Estimates, from a fitted model

For each compound: ML-estimated c-axis lattice constant [Å]; ML-estimated compression modulus [GPa]; ML-estimated Debye temperature [kelvins]
NaCdFeF₆ [P3̄1c]: 9.61 51 330
Dy₅Ta₆Co₂ [R3̄m]: 13.10 101 200
LaGeBiO5 [P31]: 7.55 97 340
Cs₀.₅₄₆K₀.₂₃₄CuO₂ [R3̄m]: 12.25 35.5 220
SmSiW [P4/nmm]: 7.51 106 270
EuRu12B6 [R-3m]: 8.08 272 430
Ga₀.₂₅Al₀.₇₅CuSe₂ [I4̄2d]: 11.40 73 270
Ir₀.₃Co₀.₇O₂ [P4₂/mnm]: 5.71 229 520
Cs₂NaBiW₃O₁₂ [R3c]: 16.29 52 240
Nb₂Cs₀.₄₆O₀.₅₄ [P3̄1m]: 6.48 117 260
TiTeS [P3̄m1]: 7.19 34.4 230
Nd₃YMoO₉ [P6₃]: 7.90 128 410
Os₀.₉₁Pt₀.₀₉ [P6₃/mmc]: 5.04 392 450
Zn₈Bi₄H₂Ni [I4/mmm]: 8.80 53 170
RbAgTe [P4/nmm]: 8.18 24.4 160
Mn0.64Pb0.16Bi1.944Zr0.216Te4 [R-3m]: 47.79 34.3 160
Cd0.74Zn0.26S [P63mc]: 9.02 63 240
CsBaSr₂O₈ [P3̄m1]: 8.49 55 280
LiV₆Ge₆ [P6/mmm]: 7.07 141 510
Mn5Si0.95P0.05B2 [I4/mcm]: 11.47 168 600
ErIr0.2505Si1.4195 [P6/mmm]: 5.13 112 360
Rb2CeCl6 [P-3m1]: 8.89 14.2 160
Ba₅Nd₈Zn₄O₂₁ [I4/m]: 8.46 119 370
AgPbClO [P4/nmm]: 11.76 38.4 150